A fitted model's guesses for known or invented materials (not simulated directly)

Pr3Sn2O7Cl3 [P21], at 300 K by ML-DFT (r2SCAN) -> isotopically pure lattice thermal conductivity 1.87 W/(m K)
non-crystalline Si-W-O-N (cation ratio Si:W = 80:20, N/(N+O) = 0.32) by ML-r2SCAN with HSE06's shift (remark: a learned potential made the glass; this method failed a lab check) -> estimated Tauc gap 3.77 eV
Si<sub>1−x</sub>Ge<sub>x</sub> (x = 0.25)–Si<sub>1−x</sub>Ge<sub>x</sub> (x = 0.1875) heterointerface, strained to Si<sub>0.5</sub>Ge<sub>0.5</sub> (001) by ML-HSE06 with spin–orbit coupling (remark: this method failed a lab check) -> electron barrier from the first layer into the second -0.06 eV
non-crystalline hafnium zirconium lanthanum oxide (Zr/(Hf+Zr+La) = 0.07, La/(Hf+Zr+La) = 0.07) by ML-r2SCAN+rVV10 (remark: a learned potential made the glass) -> density 8.97 g/cm³
Ca<sub>6</sub>Mg<sub>7</sub>Au<sub>16</sub> [I4/mmm] by ML-DFT (r2SCAN) -> energy of formation -0.70 eV/atom
monolayer PbI2 on HfSiS by ML-r2SCAN+rVV10 with HSE06 band edges (remark: this method failed a lab check) -> electron barrier 0.48 eV
non-crystalline silicon zirconium titanium oxide (Zr/(Si+Zr+Ti) = 0.19, Ti/(Si+Zr+Ti) = 0.17) by ML-r2SCAN+rVV10 (remark: a learned potential made the glass) -> Young's modulus 70 GPa
W on an InAs(110) substrate by ML-DFT (r2SCAN) -> interface energy 1.85 J/m²
La3Hf5Mn4Zn2Ni2 [P-4m2] by ML-DFT (r2SCAN) -> shear modulus 35.3 GPa
BaBe<sub>3</sub>Hg<sub>2</sub>B<sub>3</sub>F<sub>21</sub> [Fmmm] by ML-DFT (r2SCAN) -> mean electron mass 1.01 m_e
Sr<sub>4</sub>Zr<sub>6</sub>Al<sub>5</sub>Ga<sub>2</sub>Ni<sub>4</sub> [Cmmm] by ML-DFT (r2SCAN) -> estimated band gap 0.00 eV
amorphous SiO<sub>2</sub> with a Co<sub>3</sub>Hf overlayer by ML-DFT (r2SCAN) (remark: a learned potential made the glass; this method failed a lab check) -> effective work function 3.99 eV
non-crystalline Ge–Te–Se (26 at.% Ge, 46 at.% Te and 28 at.% Se) by ML-r2SCAN with HSE06's shift (remark: a learned potential made the glass; this method failed a lab check) -> estimated Tauc gap 0.85 eV
F-43m ScNiSb(100) on Pm-3m SrTl(111) by ML-r2SCAN+rVV10 (remark: this method failed a lab check) -> work of separation 1.81 J/m²
Fe<sub>3</sub>CoIr<sub>3</sub>Ru [R3m] by ML-DFT (r2SCAN) -> shear modulus 119 GPa
Fe5Si3 [Im-3m], (100) surface by ML-DFT (r2SCAN) -> work function 4.29 eV
BiCoFeO<sub>6</sub> [P4<sub>2</sub>nm], 300 K by ML-r2SCAN+U -> isotopically pure lattice thermal conductivity 9.7 W/(m K)
Sc<sub>2</sub>PdSi<sub>3</sub> [P6/mmm] by ML-DFT (r2SCAN) -> bulk modulus 118 GPa
BaCa<sub>23</sub>Sn<sub>4</sub>O<sub>32</sub>(151) surface [Cmmm] by ML-DFT (r2SCAN) -> ionization energy 4.37 eV
non-crystalline Fe–B–N (63 at.% Fe, 31 at.% B and 6 at.% N) by ML-DFT (r2SCAN) (remark: a learned potential made the glass; the modulus is about 15% above a fully relaxed glass's) -> Young's modulus 209 GPa
Y<sub>3</sub>AlO<sub>6</sub> [Ia-3], point defect Be<sub>Al</sub>, in the growth environment that most promotes this defect by ML-r2SCAN with HSE06 band edges (remark: further charges may be stable) -> formation energy with Fermi level in mid gap 0.81 eV
Pt15Co16P [Cm] by ML-DFT (r2SCAN) -> energy of formation -0.11 eV/atom
CuPd(110) bonded to BeO(11−20) by ML-r2SCAN+rVV10 with HSE06 band edges -> electron barrier 5.46 eV
Ca<sub>6</sub>Bi<sub>5</sub>B<sub>4</sub>O<sub>20</sub> [P2] by ML-r2SCAN+rVV10 (remark: without LO-TO splitting) -> top optical phonon 1309 cm-1
SnPb<sub>3</sub>O<sub>4</sub> [Cmc2<sub>1</sub>] by ML-HSE06, on the structure from r2SCAN+rVV10 -> electronic permittivity in HSE06 6.09
Cu<sub>3</sub>Au(111) bonded to MgGa<sub>2</sub>O<sub>4</sub>(001) by ML-r2SCAN+rVV10 with HSE06 band edges -> electron barrier 1.78 eV
Ti-doped Ni at 600 K by ML-DFT (r2SCAN) -> free energy of segregation to grain boundaries -0.40 eV
CaIrCuSi2 [I-4m2] by ML-DFT (r2SCAN) -> energy of formation -0.66 eV/atom
PbSiO<sub>3</sub> [Amm2] by ML-r2SCANh -> electronic permittivity 3.60
ErOSn(100) surface [Pnma] by ML-DFT (r2SCAN) -> surface energy 0.80 J/m2
SrCaSb<sub>2</sub>O<sub>7</sub>(100) surface [Iba2] by ML-DFT (r2SCAN) -> ionization energy 6.07 eV
CdTe–Hg<sub>x</sub>Mg<sub>1−x</sub>Te (x = 0.5625) heterointerface, strained to CdS<sub>0.375</sub>Te<sub>0.625</sub> (001) by ML-HSE06 with spin–orbit coupling (remark: this method failed a lab check) -> hole barrier from the first layer into the second 0.01 eV